| compound | symmetry | system | method | electron work function [eV] |
|---|---|---|---|---|
| Sc₂TiIn₂ (100) surface | P4/mbm, No. 127 | - | ML-DFT-r2SCAN | 3.81 |
| Mo₂Zr₂N₃ (113̄) surface | C2/m, No. 12 | - | ML-DFT-r2SCAN | 3.22 |
| Mg₂Zr₆Ti₅Al₂Ni₂ (001) surface | Cmcm, No. 63 | - | ML-DFT-r2SCAN | 3.70 |
| RbAg₃Fe₂ (101) surface | Pnma, No. 62 | - | ML-DFT-r2SCAN | 2.66 |
| Ni2Ag2MoIr2 | R3m | (11-20) surface | ML-DFT-r2SCAN | 4.73 |
| BaScK₂O₄ (101) surface | C2/m, No. 12 | - | ML-DFT-r2SCAN | 3.67 |
| Ir₃Ru₅ (111) surface | C2/c, No. 15 | - | ML-DFT-r2SCAN | 4.92 |
| Sr₂Ir₄As₃ (114) surface | I4̄m2, No. 119 | - | ML-DFT-r2SCAN | 3.84 |
| Zr₂N₂Te (101̄1) surface | P3̄m1, No. 164 | - | ML-r2SCAN+rVV10 | 4.46 |
| Co₃Pd₂Pt (101̄3) surface | P3̄m1, No. 164 | - | ML-DFT-r2SCAN | 4.86 |
| MnFeIrGe | F-43m | (100) surface | ML-DFT-r2SCAN | 4.14 |
| RhNiZn₆ (112̄0) surface | P3̄m1, No. 164 | - | ML-DFT-r2SCAN | 4.65 |
| Ba₈AgAu₂P (111) surface | P2/m, No. 10 | - | ML-DFT-r2SCAN | 2.34 |
| LaMg₂Cu₉ (202̄1) surface | P6₃/mmc, No. 194 | - | ML-DFT-r2SCAN | 3.67 |
| BaNiGe₂ (001) surface | Cmcm, No. 63 | - | ML-DFT-r2SCAN | 3.15 |
| Sc₂₄Cr₇InO₄ (102) surface | P2₁/c, No. 14 | - | ML-r2SCAN+rVV10 | 3.39 |